Rough figures, taken from calculations and perturbed at random.

We consider Ga- or In-site Si at the In0.5Ga0.5As-on-InP(001) interface (at a coverage of 1.43 × 10¹⁴ atoms cm⁻²) (remark: another sort of site lies lower), for which the approximate r2SCAN segregation energy E_seg from the In0.5Ga0.5As interior is 0.0 eV.
With exchange and correlation described by approximate HSE06, the segregation energy E_seg from the GaAs interior for As- or P-site Sb at the In0.5Ga0.5P-on-GaAs(001) interface (at a coverage of 1.56 × 10¹⁴ atoms cm⁻²) is about -0.01 eV.
For reference, the approximate HSE06 solute segregation energy ΔE_seg referenced to a bulk-like site in Ge for a substitutional B impurity (Ge or Si site) at the Ge-on-Si(111) interface (at a coverage of 1.95 × 10¹⁴ atoms cm⁻²) is about 0.10 eV.
In the case of Te replacing As at the interface between In0.5Al0.5As and the In0.5Ga0.5As(001) substrate (at a coverage of 0.72 × 10¹⁴ atoms cm⁻²), the segregation energy E_seg from the In0.5Ga0.5As interior from approximate r2SCAN is 0.05 eV.
Applied to Te in place of As at the interface of In0.25Ga0.75As on GaAs(001) (0.78×10¹⁴ per cm²), approximate r2SCAN gives the segregation energy E_seg from the In0.25Ga0.75As interior as about 0.1 eV.
Note on S replacing Sb at the interface between InAs and the GaSb(001) substrate (at a coverage of 1.33 × 10¹⁴ atoms cm⁻²): segregation energy E_seg from the GaSb interior with approximate r2SCAN is about -0.3 eV.
Within the approximate r2SCAN approximation, the segregation energy E_seg from the Al0.5Ga0.5As interior for Bi in place of As at the interface of Al0.5Ga0.5As on GaAs(001) (1.56×10¹⁴ per cm²) takes the value -0.2 eV.
